O on S's site in NaLaGa4S8 (Fddd) (in the growth that favours it most) was studied in ML-r²SCAN with HSE06 band edges (remark: further charges may be stable), where its formation energy with Fermi level at valence band top (charge -1) equals 4.22 eV.
Within ML-r2SCAN, Ba5LaP (P4/mmm, #123) is found to have a highest plasma frequency of 1.63 eV.